Surrogate-model predictions

crystal & functional & remark & work of separation [J/m²] \\
\hline
MgAg(100) deposited on V$_{3}$S(110) & estimated r²SCAN+rVV10 & - & 2.29 \\
BaAg$_{5}$(0001) deposited on PbS(100) & estimated r²SCAN+rVV10 & this method failed a lab check: work of separation & 1.05 \\
YGe$_{3}$(010) deposited on YOF(0001) & estimated r²SCAN+rVV10 & this method failed a lab check: work of separation & 0.93 \\
Cu$_{3}$Au(100) deposited on Hf$_{3}$Ge$_{2}$(110) & estimated r²SCAN+rVV10 & - & 3.93 \\
Cu$_{3}$Sn(100) deposited on monoclinic MoO$_{2}$(010) & estimated r²SCAN+rVV10 & - & 0.96 \\
Al(001)–B-terminated MgB$_{2}$(10$\bar{1}$4) interface & estimated r²SCAN+rVV10 & this method has passed no lab check, and failed one on pairs that react & 1.77 \\
TiAl$_{3}$(001) deposited on Mg$_{2}$Ge(110) & estimated r²SCAN+rVV10 & this method failed a lab check: work of separation & 1.96 \\
SrTl(110) deposited on AlGa$_{3}$N$_{4}$(010) [wurtzite (11-20)] & estimated r²SCAN+rVV10 & this method failed a lab check: work of separation & 1.29 \\
Nb$_{3}$Te(100) deposited on Ta(110) & estimated r²SCAN+rVV10 & - & 3.93 \\
Ir(111) deposited on BAs(110) & estimated r²SCAN+rVV10 & this method failed a lab check: work of separation & 3.34 \\
RbBr(110) deposited on Hf$_{2}$N$_{2}$S(01$\bar{1}$1) & estimated r²SCAN+rVV10 & - & 0.33 \\
Ti$_{2}$AlN(10$\bar{1}$0) deposited on Ni$_{2}$In$_{3}$(01$\bar{1}$1) & estimated r²SCAN+rVV10 & - & 1.63 \\